compound  method  remark  reversible work per unit area to separate the interface into two free surfaces [J m⁻²]
Pd (001)/TaSi2 (11−21) interface  ML-r2SCAN+rVV10  this method failed a lab check  4.67
Ga (010)/W2C (111) interface  ML-r2SCAN+rVV10  this method failed a lab check  2.85
Pd (001)/GaN (10−10) interface  ML-r2SCAN+rVV10  this method failed a lab check  2.45
Pb (111)/Mo-terminated Mo2B (001) interface  ML-r2SCAN+rVV10  this method failed a lab check  2.60
CuPd(110) on SrO(110) (rock salt structure)  ML-r2SCAN+rVV10  this method failed a lab check  1.53
Rh (111)/NiSi2 (111) interface  ML-r2SCAN+rVV10  this method failed a lab check  4.33
Bi (0001)/CoSi2 (111) interface  ML-r2SCAN+rVV10  this method failed a lab check  0.97
Sn(100) on LaScO3(010) (orthorhombic perovskite structure)  ML-r2SCAN+rVV10  this method failed a lab check  0.99
Fe (110)/TaN-terminated ε-TaN-structured TaN (0001) interface  ML-r2SCAN+rVV10  this method failed a lab check  3.37
Nb(110) on BeO(11−20) (wurtzite structure)  ML-r2SCAN+rVV10  this method failed a lab check  1.13
Pd (111)/OsB2 (210) interface  ML-r2SCAN+rVV10  this method failed a lab check  3.66
Rh (111)/TiN (110) interface  ML-r2SCAN+rVV10  this method failed a lab check  4.02
Sr (001)/HfSiO4 (101) interface  ML-r2SCAN+rVV10  this method failed a lab check  1.45
Nb (110)/RhSi (001) interface  ML-r2SCAN+rVV10  this method failed a lab check  4.11
AgMg(110) on Li2CO3(001) (zabuyelite structure)  ML-r2SCAN+rVV10  this method failed a lab check  0.37
Ag(001) on MoC(10−11) (tungsten carbide structure)  ML-r2SCAN+rVV10  this method failed a lab check  2.33